{"compound": "Ag2CdSiS4", "space_group": "Pna21", "system": "(210) surface, from the bulk band edges", "method": "ML-HSE", "ionisation energy [eV]": 6.5}
{"compound": "calcium disilicide contact to InGaP2(001)", "method": "ML-r²SCAN", "γ_int [J/m^2]": -0.5}
{"compound": "NiAg2SiSe4", "space_group": "I222", "method": "ML-r²SCAN+rVV10", "shear modulus G [GPa]": 14}
{"compound": "rhodium(001)/Si-terminated A15-structured trimolybdenum silicide (110)", "method": "ML-r²SCAN+rVV10", "remark": "this method failed a lab check", "work of separation [J/m^2]": 4.9}
{"compound": "SrLa5Te6", "space_group": "C2/m", "method": "ML-r²SCAN+rVV10", "bulk modulus B [GPa]": 56}
{"compound": "cesium selenocyanate", "space_group": "Pnma", "method": "ML-r²SCAN+rVV10", "remark": "without LO-TO splitting", "ω_max(Γ) [cm⁻¹]": 2153}
{"compound": "C15H18N2O", "space_group": "P1", "system": "C antisite on the N site (CN)", "method": "ML-r²SCAN with HSE06 band edges", "remark": "further charges may be stable", "(0/1+) donor level above the valence band [eV]": 0.8}
{"compound": "C14H18Cl2As2Pd", "space_group": "P-1", "method": "ML-r²SCAN+rVV10", "bulk modulus B [GPa]": 11}